Output of a DFT surrogate for materials that may not exist

## Sc4Zn32GaCu (space group R3m, rhombohedral)
ML-HSE results
estimated band gap: 0.00 eV

## SrY2Hf3O10 (space group Amm2)
ML-HSE results
estimated band gap: 5.44 eV

## Cs2RbAs3S6 (space group P21/m, monoclinic)
ML-G0W0 with spin-orbit coupling results
estimated band gap: 3.17 eV

## CrRhSbO6 (space group P-31c, trigonal)
ML-HSE results
estimated band gap: 0.05 eV